ML-r2SCAN+rVV10 with HSE06 band edges gives an In(101) coating on diamond-structured C(111) an electron injection barrier of 3.8 eV.
ML-DFT (r2SCAN) predicts that La3In on ZnO(000-1) has a specific interface energy γi of -6.3 J/m2.
ML-hybrid DFT (HSE06) gives SrWO3F2 (Pmn21) a high-frequency dielectric constant ε∞ of 2.9.
ML-r2SCAN+rVV10 predicts that Ir2P(110) (Fm-3m)/CdTe(110) (F-43m) (remark: this method failed a lab check) has an ideal work of separation (W_sep) of 1.4 J/m2.